Surrogate-model predictions

Compound, Functional, Interfacial work of separation [J/m^2]
aluminum niobate (20-1) [C2/m] deposited on molybdenum trioxide (100) [Pnma], ML-r2SCAN+rVV10, 0.36